Values estimated by a neural network for real and hypothetical materials:

1. Ga8Al10As7P11 (#25), V_P center: ML-DD-RSH-CAM (remark: further charges may be stable) transition level above valence band (+1/0) 1.18 eV
2. AlIn2N3 (#36), Sn_In center: ML-HSE06 (remark: further charges may be stable) transition level above valence band (+1/0) 2.05 eV